Machine-learning estimates, not calculations

compound  method  remark  work of separation (WoS) [J m-2]
orthorhombic GeF2(100) with an orthorhombic NiSi(001) overlayer  estimated r2SCAN+rVV10  this method failed a lab check: work of separation  1.12
cubic TiC(100) with a hexagonal YGa2(11-20) overlayer  estimated r2SCAN+rVV10  -  2.15
cubic LaPb3(100) with a tetragonal Co2B(101) overlayer  estimated r2SCAN+rVV10  -  2.54
I4/mmm HfH2(101) on P-6m2 TaN(10-10)  estimated r2SCAN+rVV10  -  3.04
cubic Sc4C3(100) with a tetragonal Hf3Te2(001) overlayer  estimated r2SCAN+rVV10  this method failed a lab check: work of separation  1.21
hexagonal Ti2GaC(0001) with a tetragonal WSi2(001) overlayer  estimated r2SCAN+rVV10  -  4.84
rhombohedral CaCN2(11-20) with a cubic FeNi3(111) overlayer  estimated r2SCAN+rVV10  this method failed a lab check: work of separation  0.92
Pm-3m YbHg(100) on Pa-3 MgTe2(100)  estimated r2SCAN+rVV10  this method failed a lab check: work of separation  2.68